ML estimates (not simulated directly).

[an ML model of the study of adsorption in HSE06+D4 (starting from r2SCAN's structures)] Cu₅Ni₄ (001) surface [I4/mmm, tetragonal]: adsorption energy ΔE_H calculated with HSE06+D4 = -0.52 eV
[ML-r²SCAN] AuSb (110) surface [Cmcm, orthorhombic]: S adsorption energy (r2SCAN) = -0.10 eV
[ML-RPBE] Be₄O₃ (211) surface [I-43d, cubic]: OOH adsorption energy (RPBE) = 2.91 eV
[ML-RPBE] Pd5AuSe8 [F-43m], (111) surface: RPBE adsorption energy of O = 1.90 eV
[an ML model of the study of adsorption in HSE06 (starting from r2SCAN's structures)] Sc₂CdTe₄ (100) surface [Pnma, orthorhombic]: adsorption energy E_ads of CO calculated with the HSE06 hybrid functional = -0.46 eV
[ML-RPBE] Co₂Au₇ (11-20) surface [P-3m1, trigonal]: RPBE adsorption energy of N = 1.24 eV
[ML-r²SCAN] TaTiB₂ (001) surface [Amm2, orthorhombic]: r²SCAN adsorption energy of H₂O = -1.30 eV
[ML-RPBE] Cu₆Zn₄Ge₅ (010) surface [P2₁/c, monoclinic]: RPBE adsorption energy of H = 0.02 eV
[ML-BEEF-vdW, on RPBE's structures] InCu₂Tb₂ (010) surface [Pc, monoclinic]: adsorption energy ΔE_ads of CO calculated with the BEEF-vdW functional = -1.59 eV
[ML-RPBE] VB₄P₉OsW₃ (01-18) surface [R-3m, rhombohedral]: CO adsorption energy (RPBE) = -1.60 eV
[ML-RPBE] Co₄SmSi₆ (001) surface [I-42m, tetragonal]: OH adsorption energy (RPBE) = -1.08 eV
[ML-RPBE] Ga₂In₄Y₃Na₉S₁₈ (10-2) surface [P2₁, monoclinic]: RPBE adsorption energy of H = 0.53 eV
[ML-r²SCAN] Al₂Zr₃Si (010) surface [Pnma, orthorhombic]: r²SCAN adsorption energy of CO = -2.33 eV
[ML-RPBE] Fe₂GeO₄ (111) surface [Fd-3m, cubic]: RPBE adsorption energy of Cl = -1.51 eV
[ML-RPBE] InCu₅Pt₆ (100) surface [P2/m, monoclinic]: RPBE adsorption energy of H = -0.43 eV
[ML-r²SCAN] In2Sn2Bi [I4/mmm], (112) surface: r²SCAN adsorption energy of CO = -0.22 eV
[an ML model of the study of adsorption in HSE06 (starting from r2SCAN+rVV10's structures)] CuRh (0001) surface [R-3m, rhombohedral]: adsorption energy E_ads of CO calculated with the HSE06 hybrid functional = -1.78 eV
[an ML model of the study of adsorption in HSE06 (starting from r2SCAN's structures)] AlNi₂Fe₂ (101) surface [P4₂/mnm, tetragonal]: energy of nitrogen adsorption with the Heyd–Scuseria–Ernzerhof (HSE06) functional = -0.62 eV
[ML-r²SCAN] IrLaC₂ (010) surface [Cc, monoclinic]: r²SCAN adsorption energy of NH₃ = -1.23 eV
[an ML model of the study of adsorption in HSE06 (starting from r2SCAN's structures)] Ni₂Fe₅B (001) surface [I4/mcm, tetragonal]: adsorption energy E_ads of OH calculated with the HSE06 hybrid functional = -0.75 eV
[an ML model of the study of adsorption in HSE06 (starting from r2SCAN's structures)] Ti₃Ta₂₁Y₈ (010) surface [Cm, monoclinic]: energy of hydrogen adsorption with the Heyd–Scuseria–Ernzerhof (HSE06) functional = -1.21 eV
[ML-r²SCAN] CoOs₂ (11-1) surface [C2/c, monoclinic]: r²SCAN adsorption energy of H₂O = -0.68 eV
[an ML model of the study of adsorption in HSE06 (starting from r2SCAN's structures)] Ta₄SiC₃ (0001) surface [P6₃/mmc, hexagonal]: energy of oxygen adsorption with the Heyd–Scuseria–Ernzerhof (HSE06) functional = -2.09 eV
[an ML model of the study of adsorption in HSE06+D4 (starting from r2SCAN+rVV10's structures)] SrGe₇P₁₂ (0001) surface [R-3, rhombohedral]: adsorption energy ΔE_O calculated with HSE06+D4 = 0.26 eV
[an ML model of the study of adsorption in HSE06+D4 (starting from r2SCAN+rVV10's structures)] GaCaLuO₄ (11-20) surface [R3m, rhombohedral]: HSE06-D4 adsorption energy of CO = -0.75 eV
[ML-RPBE] PdMg₄Se (001) surface [Pnma, orthorhombic]: RPBE adsorption energy of H = -0.16 eV
[an ML model of the study of adsorption in HSE06 (starting from r2SCAN's structures)] ZnIr₂Ba₃ (011) surface [P2₁/c, monoclinic]: energy of oxygen adsorption with the Heyd–Scuseria–Ernzerhof (HSE06) functional = -1.08 eV
[ML-r²SCAN] BiSc₃ (100) surface [Pm-3n, cubic]: O adsorption energy (r2SCAN) = -3.88 eV
[ML-RPBE] Zn₅Mg₇Ca (100) surface [Imm2, orthorhombic]: COOH adsorption energy (RPBE) = -1.29 eV
[ML-RPBE] MnNi₄Mg₁₃O₁₈ (001) surface [P4/nmm, tetragonal]: RPBE adsorption energy of O = 2.10 eV
[ML-RPBE] Sn₂Ni₃Ga₃Ca (0001) surface [R-3m, rhombohedral]: RPBE adsorption energy of C = 3.74 eV
[ML-RPBE] Y₅AlBMoC (100) surface [Pbcm, orthorhombic]: RPBE adsorption energy of H = -0.96 eV